Surrogate-model predictions

P21/c MoO2(010) on R-3c GaF3(0001) by estimated r2SCAN+rVV10 (remark: this method failed a lab check: work of separation) => work per unit area to separate the interface into two free surfaces 1.58 J m-2